Machine-learning estimates.

Formula, Theory, Remark, Modulus of elasticity in tension [GPa]
amorphous Lu47B38Hf15 oxide, ML-r2SCAN+rVV10, a learned potential made the glass, 103
glassy Ge24As10S30Se36, ML-r2SCAN+rVV10, a learned potential made the glass, 14.8
amorphous In65Ga24Zn11 oxide, ML-r2SCAN+rVV10, a learned potential made the glass, 108
glassy In16Te62S22, ML-r2SCAN+rVV10, a learned potential made the glass, 22.9